Estimates, from a fitted model

For each compound: ML-estimated band gap E_g [eV]; ML-estimated melting point [K]
Br6Cs2LaRb (#225), 5.34, 1022
Cs3VTe3O13, 2.54, 1059
CsPS6, 2.88, 673
CsYSe3O8, 4.59, 990
K3InTe3, 2.19, 933
ErOF, 7.06, 2379
K2SiHg0.85Zn0.15Se4, 2.44, 984
Co0.03Fe0.97Se, 0.90, 1233
K2BaFeNb2O8, 2.01, 1575
Sb2Se1.61S1.39, 1.34, 821
Sr0.95Mn0.05S, 3.71, 2260
Cd0.7Mg0.3Se, 2.46, 1408
Rb2SnS3, 2.89, 959
YScS3, 2.16, 1700
CsTmGe0.03Si0.97S4, 3.58, 1409
Na0.52In0.96Sn1.48O4, 3.17, 1522
In0.8Ag0.5Se3.2 (#1), 1.52, 806
HfBr3, 1.08, 870
RbHgAsO3, 3.01, 854
Sr2FeVO6, 1.65, 1785
Y0.08La3.92N2S3, 2.13, 1865
BN0.9S0.1 (#187), 5.36, 1400
BiAsPbS4, 1.43, 910
AgPtCl5, 1.57, 573